These calculated values have been blurred a little, so none is exact.

Density functional theory with approximate HSE06 puts the binding energy E<sub>b</sub> (neutral defects, positive means attraction) for F replacing O paired with Sn replacing Zn in wurtzite ZnO (P6<sub>3</sub>mc) at 0.47 eV.
For a Si monovacancy paired with H at an interstitial site in α-quartz SiO<sub>2</sub>, the approximate HSE06 binding energy E<sub>b</sub> (neutral defects, positive means attraction) is 4.75 eV.
Question: For P replacing C paired with S replacing C in 4H-SiC, what is the binding energy E<sub>b</sub> (neutral defects, positive means attraction) in approximate HSE06? Answer: -0.14 eV.
The binding energy E<sub>b</sub> (neutral defects, positive means attraction) obtained with approximate HSE06 for B replacing Si paired with Cl replacing C in 4H-SiC (P6<sub>3</sub>mc) is about 4.16 eV.
The approximate HSE06 number for the binding energy E<sub>b</sub> (neutral defects, positive means attraction) of Be replacing In paired with O replacing P in zinc blende InP is about 1.7 eV.
Going by approximate HSE06, the binding energy E<sub>b</sub> (neutral defects, positive means attraction) for Ge replacing Y paired with Hf replacing Y in cubic Y<sub>2</sub>O<sub>3</sub> should be 2.40 eV.
When Ca on Al's site next to Ti on Al's site in α-Al2O3 (R-3c) is treated with approximate HSE06, the binding energy E<sub>b</sub> (neutral defects, positive means attraction) is 4.0 eV.
What does approximate HSE06 give for the binding energy E<sub>b</sub> (neutral defects, positive means attraction) of a N-on-B antisite paired with a B monovacancy in h-BN (remark: v_B can rearrange into a lower defect)? about 3.02 eV.
The approximate HSE06 binding energy E<sub>b</sub> (neutral defects, positive means attraction) for Cl replacing Te paired with Cl replacing Te in sphalerite ZnTe (remark: the host may rearrange around Cl_Te–Cl_Te(0)) is 1.42 eV.
The approximate HSE06 number for the binding energy E<sub>b</sub> (neutral defects, positive means attraction) of a W monovacancy paired with H at an interstitial site in 2H-WSe<sub>2</sub> (P6<sub>3</sub>/mmc) is 2.16 eV.
This section concerns Al on Si's site next to N on C's site in 3C-SiC (F-43m) (remark: Al_Si(0) may not be converged), whose binding energy E<sub>b</sub> (neutral defects, positive means attraction) in approximate HSE06 is 2.62 eV.
In approximate HSE06, the binding energy E<sub>b</sub> (neutral defects, positive means attraction) associated with Si replacing Ga paired with a Ga monovacancy in wurtzite GaN is about 2.53 eV.
In the case of Nb replacing W paired with a S monovacancy in 2H-WS<sub>2</sub>, the binding energy E<sub>b</sub> (neutral defects, positive means attraction) from approximate HSE06 is 0.62 eV.
The table lists the approximate HSE06 binding energy E<sub>b</sub> (neutral defects, positive means attraction) for Sc on Hf's site next to Sr on Hf's site in HfZrO4 (Pc, an ordered alloy) as about 0.44 eV.
Result for F on O's site next to a vacancy of Ti in tetragonal SrTiO3 (I4/mcm) (remark: sensitive to the host's soft mode; the perfect host can distort, which the reference lacks; the host may rearrange around F_O–v_Ti(0); F_O–v_Ti can rearrange into a lower defect; the host may rearrange around v_Ti(0); v_Ti can rearrange into a lower defect), approximate HSE06 level, binding energy E<sub>b</sub> (neutral defects, positive means attraction): 2.62 eV.
In approximate HSE06, the binding energy E<sub>b</sub> (neutral defects, positive means attraction) associated with an As monovacancy paired with H at an interstitial site in zinc blende GaAs (remark: v_As–H_i can rearrange into a lower defect; v_As can rearrange into a lower defect) is 2.4 eV.
The approximate HSE06 number for the binding energy E<sub>b</sub> (neutral defects, positive means attraction) of S on N's site next to a vacancy of N in wurtzite AlN (P63mc) is 2.31 eV.
The approximate HSE06 result for the binding energy E<sub>b</sub> (neutral defects, positive means attraction) of Hf replacing Al paired with Sc replacing Al in w-AlN is about 0.6 eV.
